Rough figures, taken from calculations and perturbed at random

## polar orthorhombic HfO2, Y on the Hf sublattice paired with C substituting for O at nearest-neighbour distance
approximate HSE06 results
remark: the host may rearrange around C_O–Y_Hf(+3)
transition level above valence band (+3/+1): 2.48 eV